a-Ta$_{11}$C$_{72}$N$_{14}$H$_3$ (at.%, ρ = 2.781 g/cm³); ML-r2SCAN+rVV10 (remark: a learned potential made the glass); Young's modulus 408 GPa
amorphous Ni$_{76}$Ba$_6$B$_{18}$ alloy (at.%); ML-r2SCAN meta-GGA (remark: a learned potential made the glass; the modulus is about 15% above a fully relaxed glass's); Young's modulus 98 GPa